Surrogate-model predictions for possibly hypothetical materials (not calculations)

* HfBeAs2 in P3m1: ML-HSE estimated bandgap 0.0 eV
* ZnCa6Rb2Si4 in Cmcm: ML-r²SCAN mh* 1.7 mₑ
* I41/a NbO2(100) on P4/nmm AgLaOS(001): ML-r2SCAN+rVV10 with HSE06 band edges VBO (NbO2 relative to AgLaOS) -0.1 eV
* ordered Cd0.75Zn0.25S in Pmn21, evaluated at temperature T = 300 K: ML-r²SCAN lattice contribution to thermal conductivity in the isotopically pure limit 8 W m-1 K-1
* Zn2TiCa in Amm2: ML-r²SCAN estimated bandgap 0.0 eV
* Cu4MgSc2Mn in I4/m: ML-r²SCAN shear modulus 41 GPa
* Ca3SbN in Pnma, evaluated at temperature T = 300 K: ML-r²SCAN lattice contribution to thermal conductivity in the isotopically pure limit 3.2 W m-1 K-1
* RhLaSr3O6 in R-3c, Sr_{i} diffusion, ion charge: 2, path: the easiest: ML-r2SCAN on a learned potential's paths migration barrier 0.3 eV
* Ti4Hf2La6O21 in C2221: ML-r²SCAN high-frequency dielectric constant 5.1
* In0.0625Al0.4375Ga0.5N/Al0.0625Ga0.9375N on GaN(0001): ML-HSE06 with spin–orbit coupling (remark: this method failed a lab check) VBO (In0.0625Al0.4375Ga0.5N relative to Al0.0625Ga0.9375N) -0.2 eV
* Na(110) deposited on La2SiO5(100) (X1 oxyorthosilicate structure): ML-r2SCAN+rVV10 (remark: this method failed a lab check) work of separation 0.7 J/m2
* InGaP2(100) [P-4m2] [zincblende (110)] covered by TiB(101) [Pnma]: ML-r2SCAN+rVV10 with HSE06 band edges (remark: this method failed a lab check) electron injection barrier 0.9 eV
* Si0.09375Ge0.90625/In0.4375Al0.5Ga0.0625P heterostructure, (110) orientation, at the in-plane lattice constant of In0.5Al0.5As0.3125P0.6875: ML-HSE06 with spin–orbit coupling (remark: this method failed a lab check) CBO (In0.4375Al0.5Ga0.0625P relative to Si0.09375Ge0.90625) 0.4 eV
* IrSrO4 in Pbcm, (101) slab: ML-r2SCAN+rVV10 surface energy σ 1.0 J/m2
* melt-quenched amorphous Ga–Te–S (18 at.% Ga, 7 at.% Te and 75 at.% S): ML-r2SCAN+rVV10 (remark: a learned potential made the glass) density 2.9 g/cm3
* InBiTl2Se4 in P21/m: ML-r²SCAN shear modulus 18 GPa
* Co in hcp Co at 800 K: ML-r²SCAN ΔG_seg (bulk → GB) -0.1 eV
* MnSb2O4 in Pbcn, (001) slab: ML-r²SCAN H adsorption energy (r2SCAN) 0.7 eV
* KCu2PSe4 in Pbcm, (210) surface: ML-r²SCAN VBM depth below vacuum 4.6 eV
* amorphous Ge70Mo23Zr7 oxide: ML-r2SCAN+rVV10 (remark: a learned potential made the glass) Young modulus 43 GPa
* BeHCl in Cmc21: ML-r2SCAN+rVV10 mh* 1.9 mₑ
* melt-quenched amorphous Hf0.56Al0.44Ox: ML-r²SCAN (remark: a learned potential made the glass) ε(0) 15
* melt-quenched amorphous As–Sb–S (8 at.% As, 24 at.% Sb and 68 at.% S): an ML model of a learned potential density 3.5 g/cm3
* BiGaLa in P4/nmm, (111) slab: ML-r2SCAN+rVV10 surface energy σ 0.6 J/m2
* a-Ti–Mo–W–Si (54 at.% Ti, 29 at.% Mo, 3 at.% W and 14 at.% Si): ML-r²SCAN (remark: a learned potential made the glass; the modulus is about 15% above a fully relaxed glass's) Young modulus 132 GPa
* Bi2MgO6(100) [P42/mnm] on a HfO2(100) [Pca21] substrate: ML-r2SCAN+rVV10 with HSE06 band edges VBO (Bi2MgO6 relative to HfO2) -0.2 eV
* Tl2MnPuCs2Cl14 in Pbcn: ML-HSE estimated bandgap 1.2 eV
* La2O2Se(0001) [P-3m1] covered by MnPt(101) [P4/mmm]: ML-r2SCAN+rVV10 with HSE06 band edges (remark: this method failed a lab check) electron injection barrier 1.5 eV
* IrBi3 in P63/mmc, (30-31) slab: ML-r²SCAN work function 4.0 eV
* melt-quenched amorphous Ge–As–Te (6 at.% Ge, 3 at.% As and 91 at.% Te): ML-HSE (remark: a learned potential made the glass) estimated electronic gap not counting tail states 1.1 eV
* ordered K0.75Cs0.25F in Amm2: ML-r²SCAN CBM effective mass 0.5 mₑ
* SrLuSi2 in C2/c, (22-1) slab: ML-r²SCAN surface energy σ 0.9 J/m2